Machine-learning estimates, not calculations

{"formula": "I41/a BaWO4(001) on P-4m2 AlGaAs2(112) [zincblende (110)]", "xc": "ML-r2SCAN+rVV10", "ideal work of separation [J m-2]": 0.63}
{"formula": "PtGe₂ (101) (Pnnm)/NbO (100) (Pm3̄m) interface", "xc": "ML-r2SCAN+rVV10", "ideal work of separation [J m-2]": 2.94}
{"formula": "K (110) in contact with LaInO₃ (001)", "xc": "ML-r2SCAN+rVV10", "remark": "this method failed a lab check: a work of adhesion's change between two substrates", "ideal work of separation [J m-2]": 1.04}
{"formula": "Pm-3m HoHg(110) on Pmc21 AlGaN2(010) [wurtzite (10-10)]", "xc": "ML-r2SCAN+rVV10", "remark": "this method failed a lab check: work of separation", "ideal work of separation [J m-2]": 2.62}
{"formula": "F-43m BN(110) on P42/nmc HfO2(100)", "xc": "ML-r2SCAN+rVV10", "ideal work of separation [J m-2]": 2.41}
{"formula": "Pt₂Si (101) (I4/mmm)/Sr₂NI (112̄0) (R3̄m) interface", "xc": "ML-r2SCAN+rVV10", "remark": "this method failed a lab check: work of separation", "ideal work of separation [J m-2]": 1.36}
{"formula": "NbIr₃ (111) (Pm3̄m)/La₂O₂Se (0001) (P3̄m1) interface", "xc": "ML-r2SCAN+rVV10", "remark": "this method failed a lab check: work of separation", "ideal work of separation [J m-2]": 1.64}
{"formula": "BaAg₂ (011) (Imma)/Pd₂Ge (101̄0) (P6̄2m) interface", "xc": "ML-r2SCAN+rVV10", "ideal work of separation [J m-2]": 1.82}
{"formula": "TaN (101̄1) (P6̄m2)/NaTmS₂ (101̄4) (R3̄m) interface", "xc": "ML-r2SCAN+rVV10", "remark": "this method failed a lab check: work of separation", "ideal work of separation [J m-2]": 2.26}
{"formula": "Zr₃AlN (021) (Cmcm)/CsCl (110) (Pm3̄m) interface", "xc": "ML-r2SCAN+rVV10", "remark": "this method failed a lab check: work of separation", "ideal work of separation [J m-2]": 0.69}
{"formula": "FeAl₃Si₂ (100) (Pbcn)/RuAs₂ (101) (Pnnm) interface", "xc": "ML-r2SCAN+rVV10", "remark": "this method failed a lab check: work of separation", "ideal work of separation [J m-2]": 2.36}
{"formula": "Hf (101̄0) (P6₃/mmc)/Hf₃AlN (001) (Cmcm) interface", "xc": "ML-r2SCAN+rVV10", "ideal work of separation [J m-2]": 3.75}
{"formula": "K (110) in contact with Y₂SiO₅ (001)", "xc": "ML-r2SCAN+rVV10", "remark": "this method failed a lab check: a work of adhesion's change between two substrates", "ideal work of separation [J m-2]": 0.65}
{"formula": "HfTe₃ (001) (P2₁/m)/WC (101̄0) (P6̄m2) interface", "xc": "ML-r2SCAN+rVV10", "ideal work of separation [J m-2]": 0.64}
{"formula": "Co₂MnSi (110) (Fm3̄m)/ScB₂ (101̄1) (P6/mmm) interface", "xc": "ML-r2SCAN+rVV10", "ideal work of separation [J m-2]": 3.39}
{"formula": "TaNi₂ (001) (I4/mmm)/ZnGeAs₂ (110) (I4̄2d) interface", "xc": "ML-r2SCAN+rVV10", "remark": "this method failed a lab check: work of separation", "ideal work of separation [J m-2]": 2.84}